Machine-learning estimates for possibly hypothetical materials:

ML-r²SCAN run on Ca1 Ni2 Zr1 (space group P4/mmm) finished: shear modulus = 37 GPa
ML-r²SCAN run on AcCdPO (space group R-3m) finished: shear modulus = 44 GPa
ML-r²SCAN run on Mo1 N5 Nb1 Si2 (space group P3m1) finished: shear modulus = 75 GPa
ML-r²SCAN+U run on Ca1 Cr3 O24 P6 (space group P1) finished: shear modulus = 41 GPa